Estimates, from a fitted model

Each compound, then its ML-estimated Debye temperature [K]
CdSr2TeS6 = 243
PdCu4Yb = 288
WMn = 368
NiPrGe3 = 303
Tl2Au0.6Ag0.4 = 111
CCr2GdSn2 = 300
RbBi = 111
YPRu = 367